Formula  Space group  Method  Remark  Estimated band-gap energy [eV]
CdMg<sub>2</sub>Te<sub>3</sub>  #9  ML-GW (G0W0@r²SCAN)  -  3.31
SSb<sub>2</sub>Te<sub>2</sub>  #166  ML-GW (G0W0@HSE06)  -  0.43
Ge<sub>3</sub>O<sub>8</sub>Pb  #71  ML-DD-r²SCANH with spin-orbit coupling  -  2.86
Be4SeS3  P-43m  ML-G0W0 with spin-orbit coupling  -  4.47
Al<sub>3</sub>Pd<sub>5</sub>Sr<sub>2</sub>  #72  ML-hybrid DFT (HSE06)  -  0.00
HgMg<sub>2</sub>Se<sub>3</sub>  #9  ML-hybrid DFT (HSE06)  -  2.22
Cs2Ac2PaSe6  C2/m  an ML model of an optimally tuned hybrid with spin-orbit coupling  -  2.83
H<sub>2</sub>KNO<sub>3</sub>Se  #14  ML-hybrid DFT (HSE06)  -  5.84
SmZn(SO4)(OH)3  P-4  ML-hybrid DFT (HSE06)  4f levels left out  6.54
Ca<sub>3</sub>GdO<sub>6</sub>  #147  ML-hybrid DFT (HSE06)  -  1.70
CoNi<sub>2</sub>Te<sub>3</sub>  #11  ML-hybrid DFT (HSE06)  -  0.00
Ge<sub>4</sub>HfY<sub>2</sub>Zr<sub>2</sub>  #166  ML-hybrid DFT (HSE06)  -  0.00
AlZnGaTe4  C2/m  ML-hybrid DFT (HSE06)  -  1.24
Ba<sub>2</sub>O<sub>5</sub>Sm  #63  ML-hybrid DFT (HSE06)  4f levels left out  0.03
AlBeGaGeN<sub>4</sub>  #82  ML-HSEsol  -  4.42
Bi<sub>2</sub>InO<sub>6</sub>Y  #14  ML-G0W0 with spin-orbit coupling  -  4.09